Compound & Symmetry & Functional & Estimated energy gap [eV] \\
\hline
La6Bi5Te3O5 & Cccm & ML-HSE06 with spin-orbit coupling & 0.0 \\
orthorhombic UAgRbSe3 & Cmcm, no. 63 & ML-HSE06 hybrid DFT & 2.0 \\